All values below are estimates from a machine-learned model of what the named method would give, not calculations or measurements. Some random noise has been added.

Turning to interstitial Zn at the boundary between Si(111) and a film of TiAl2 (remark: an idealized interface), the estimated r2SCAN segregation energy (dopant energy at the best interface site minus that inside the semiconductor) amounts to -1.36 eV.
The estimated HSE06 binding energy (neutral pair relative to its separate neutral parts, positive if bound) for the nearest-neighbour configuration of interstitial H and a single Mg atom replacing Zn in ZnS (F-43m) is 0.69 eV.
For a defect pair in monoclinic HfO2 with one Cr atom in place of a host Hf atom next to one B atom in an interstitial position, the defect-pair binding energy (all species neutral, positive for attraction) at the estimated HSE06 level of theory is 5.5 eV.
Estimated HSE06 | the Fe-on-B substitution directly beside interstitial Zn in cubic BN (remark: all defects neutral) | defect-pair binding energy | about 3.67 eV
Using estimated r2SCAN+rVV10, we find that the work of separation (relaxed, with the impurity staying on whichever surface gives the lower energy) for the Na(110)/rock salt-type TaN(001) junction incorporating H at 1.7 atoms per nm² (remark: this method has passed no lab check, and failed one on pairs that react) is 1.0 J/m2.
Modelling the YSb/SiGe(110) interface with Sb substituting for Si (remark: an idealized interface) with estimated r2SCAN, one finds that the bulk-to-interface segregation energy is -2.0 eV.
For an extra B atom between lattice sites at the interface between Nb5Si3 and SiGe(001) (remark: an idealized interface), the interfacial dopant segregation energy at the estimated r2SCAN level of theory is about -3.68 eV.
At the estimated HSE06 level, the pair binding energy (neutral charge states, negative if unbound) for a complex of Se substituting for Si and one Zr atom in an interstitial position at nearest-neighbour separation in SiGe is 1.56 eV.
Within the estimated r2SCAN approximation, the segregation energy per dopant atom for the Gd5Si3/Si(111) interface with a single B interstitial (remark: an idealized interface) takes the value -4.3 eV.
Based on estimated r2SCAN, the best-site segregation energy for an interface between HfGe (FeB type) and Si(001) containing substitutional S on the Si site (remark: an idealized interface) is estimated at about -2.2 eV.
Based on estimated r2SCAN, the segregation energy per atom (most stable interface position minus a position inside the semiconductor) for a single Al interstitial at an interface site in the Ta2Si (CuAl2 type)/Si(001) stack (remark: an idealized interface) is estimated at about -1.9 eV.
When Fe at a site normally held by Ga immediately neighbouring substitutional Sb on the N site in GaN (P63mc) is treated with estimated HSE06, the neutral-state binding energy is about 2.3 eV.
For a system consisting of Mo(110) on rock salt-type ZrN(110) with B at an areal density of 13.5 nm^-2 trapped beneath the film (remark: this method has passed no lab check, and failed one on pairs that react), the estimated r2SCAN+rVV10 impurity-modified work of separation is 4.3 J/m2.
If estimated HSE06 is used for the nearest-neighbour pair of the Te-on-O substitution and the Sc_i defect in tetragonal SrTiO3, the resulting pair binding energy (neutral charge states, negative if unbound) is 0.90 eV.
When the Ti interstitial next to a single Be atom replacing Ti in TiO2 (I41/amd) (remark: all defects neutral) is treated with estimated HSE06, the defect-pair binding energy is about 5.4 eV.
The relaxed work of separation (cost per unit area of detaching the film, with the impurity on the more favourable face) that estimated r2SCAN assigns to a film of Cu(111) on β-gallia-type Ga2O3(100) with 1/3 ML of B at the interface (remark: not checked against measurements) is 1.2 J/m².
Estimated r2SCAN segregation energy per atom (most stable interface position minus a position inside the semiconductor) for a single C interstitial at the interface of PdGa on Si(001) (remark: an idealized interface): -1.9 eV.
System: substitutional B on the Ge site at the Ge(111) face beneath a layer of Cr (remark: an idealized interface); functional: estimated r2SCAN; dopant segregation energy: about -0.6 eV.
